Surrogate-model predictions

Q: What does surrogate HSE06 give for the B_Hf-Mn_i pair in monoclinic HfO2 (remark: shallow levels aren't counted)?
A: The ε(+4/+3) − E_V is 0.85 eV.